Estimates, from a fitted model

# ML-estimated bulk modulus [GPa]; ML-estimated atomic volume [Å³]; ML-estimated thermal conductivity [W/(m K)]
CMo3Pd2: 290, 13.35, 17.9
ZrF2 (Fd-3m): 80, 13.10, 6.4
Ca1.8Sr0.2TiSiO6: 180, 10.60, 3.65
BaTm2Cd2Ge3: 62, 24.0, 5.8
Mn(BrO3)2: 21, 15.12, 2.35
Dy6SiGeO13: 160, 13.25, 2.21
Ir0.81Re0.19: 360, 14.10, 80
Ca2TeSe: 46, 29.0, 5.0
Al0.61Ga0.39PO4: 34, 13.06, 3.23
SrCo3: 75, 16.92, 13.4
Nb2Ga2C (#194): 170, 14.60, 17.8
VBiSe: 57, 22.6, 2.10
SrKF3: 44, 18.83, 3.16
Fe0.38Ru0.64Mo0.87Ni0.11P: 240, 13.02, 3.84
Ti0.57Zr0.43: 100, 20.0, 16.2
TiCdCl6: 18, 24.9, 1.01
BaSrC2O6: 54, 13.92, 1.25
Na9Al4: 16, 29.3, 27.4
Al2Fe3Si3S12: 53, 19.11, 1.97
Na2SiBr6: 14, 30.4, 0.57
Na4Sn5O12: 120, 12.24, 5.8
Cs4Cr3I9Cl3: 13, 37.6, 0.434
Fe2GeC: 170, 10.62, 11.1
Tb0.95Lu0.05: 40, 31.8, 7.3
YCo: 78, 20.0, 13.9
Ba0.92Ni4Sb9.47Sn2.53: 77, 23.5, 12.3
SrFeGe2S6: 41, 22.1, 1.17
MnFe2: 140, 12.10, 18.4
Cr3Ga2C: 170, 11.99, 4.14
Ca0.7Fe0.3O: 110, 13.09, 4.36
CrFeSb3 (#57): 80, 20.2, 2.16
Zn0.9Ni0.1F2: 110, 11.43, 4.26